Machine-learning estimates, not calculations

## monoclinic HfO2 (P21/c), As on O's site next to Mg on Hf's site
ML-hybrid DFT (HSE06) results
remark: shallow levels aren't counted
(5+/3+) CTL below the CBM: 4.57 eV